Surrogate-model predictions

the tetragonal Y2BiO2 (001)/silica (001) (P43212) interface was studied in ML-estimated r2SCAN+rVV10 (remark: this method failed a lab check: work of separation), where its ideal work of separation (W_sep) equals 3.61 J m⁻².
Within ML-estimated r2SCAN+rVV10, the hexagonal LiPd (10-10)/fcc aluminum (110) interface is found to have an ideal work of separation (W_sep) of 4.07 J m⁻².
Within ML-estimated r2SCAN+rVV10, the fcc platinum (110)/cubic cobalt disilicide (111) interface is found to have an ideal work of separation (W_sep) of 4.43 J m⁻².
the tetragonal dicobalt boride (101)/fcc aluminum (100) interface was studied in ML-estimated r2SCAN+rVV10, where its ideal work of separation (W_sep) equals 4.22 J m⁻².
Within ML-estimated r2SCAN+rVV10, the CsCl-type NdCd (100)/β-Ta2N (0001) interface is found to have an ideal work of separation (W_sep) of 3.55 J m⁻².
Within ML-estimated r2SCAN+rVV10, Pna21 CdP2(100) on Pnma Sr2Si(001) is found to have an ideal work of separation (W_sep) of 1.14 J m⁻².
Within ML-estimated r2SCAN+rVV10, the palladium (001)/Pt-terminated PtCoO2 (0001) interface (remark: this method has passed no lab check, and failed one on pairs that react) is found to have a separation work of 4.78 J m⁻².
the nickel (111)/Ta-terminated Ta2AlC (0001) interface was studied in ML-estimated r2SCAN+rVV10 (remark: this method has passed no lab check, and failed one on pairs that react), where its separation work equals 5.36 J m⁻².
Within ML-estimated r2SCAN+rVV10, the tetragonal hafnium dihydride (101)/orthorhombic SrCaSn (001) interface (remark: this method failed a lab check: work of separation) is found to have an ideal work of separation (W_sep) of 1.13 J m⁻².
Within ML-estimated r2SCAN+rVV10, Fd-3m SrPd2(100) on Fd-3m ZrMo2(100) is found to have an ideal work of separation (W_sep) of 3.97 J m⁻².
Within ML-estimated r2SCAN+rVV10, the delafossite PtCoO2 (11-20)/cubic ZrRh3 (110) interface is found to have an ideal work of separation (W_sep) of 3.2 J m⁻².
the rock-salt lutetium nitride (100)/cubic strontium oxide (100) interface was studied in ML-estimated r2SCAN+rVV10, where its ideal work of separation (W_sep) equals 0.55 J m⁻².
Within ML-estimated r2SCAN+rVV10, the tetragonal molybdenum disilicide (110)/B2 TiRe (110) interface is found to have an ideal work of separation (W_sep) of 5.2 J m⁻².
P63/mmc Tc(10-10) on Fd-3m Si(100) was studied in ML-estimated r2SCAN+rVV10 (remark: this method failed a lab check: work of separation), where its ideal work of separation (W_sep) equals 3.62 J m⁻².
Within ML-estimated r2SCAN+rVV10, P6/mmm AlB2(0001) on Immm V3B4(001) is found to have an ideal work of separation (W_sep) of 4.87 J m⁻².
Within ML-estimated r2SCAN+rVV10, P63/mmc Mg(10-10) on Fm-3m LaN(100) (remark: this method failed a lab check: work of separation) is found to have an ideal work of separation (W_sep) of 0.86 J m⁻².
the orthorhombic titanium digermanide (010)/bcc lithium (111) interface was studied in ML-estimated r2SCAN+rVV10, where its ideal work of separation (W_sep) equals 1.89 J m⁻².
Within ML-estimated r2SCAN+rVV10, I4/mcm Mo2B(101) on Pmmn Ag3Sn(001) is found to have an ideal work of separation (W_sep) of 2.82 J m⁻².
the orthorhombic yttrium orthoaluminate (001)/hexagonal aluminum nitride (11-20) interface was studied in ML-estimated r2SCAN+rVV10, where its ideal work of separation (W_sep) equals 2.43 J m⁻².
Within ML-estimated r2SCAN+rVV10, the tetragonal tin (100)/half-Heusler TaRuSb (110) interface (remark: this method failed a lab check: work of separation) is found to have an ideal work of separation (W_sep) of 1.97 J m⁻².
the hexagonal hafnium (0001)/cubic SrPd2 (111) interface was studied in ML-estimated r2SCAN+rVV10, where its ideal work of separation (W_sep) equals 2.63 J m⁻².
the orthorhombic magnesium silicon nitride (010)/orthorhombic zinc germanium nitride (010) interface was studied in ML-estimated r2SCAN+rVV10, where its ideal work of separation (W_sep) equals 4.35 J m⁻².
the CsCl-type TmTl (111)/tetragonal hafnium oxide (100) interface was studied in ML-estimated r2SCAN+rVV10 (remark: this method failed a lab check: work of separation), where its ideal work of separation (W_sep) equals 1.74 J m⁻².
the cubic lanthanum monotelluride (100)/rhombohedral Ti5Al2C3 (0001) interface was studied in ML-estimated r2SCAN+rVV10, where its ideal work of separation (W_sep) equals 1.89 J m⁻².